Estimates, from a fitted model

# ML-estimated formation enthalpy [eV/atom]; ML-estimated melting point [K]; ML-estimated volume per atom [Å^3]
LaLu2 is -0.09 1537 31.8
Pd3Al9Y is -0.61 1493 17.13
Co2PdO4F2 is -1.2 1166 11.00
Ru2K2O4 is -1.3 1394 14.44
Pb3Pt is -0.17 799 25.1
TaC0.744N0.186 is -0.8 3681 10.97
CoZn2 is -0.10 1069 13.78
HoSCl is -2.5 1531 25.9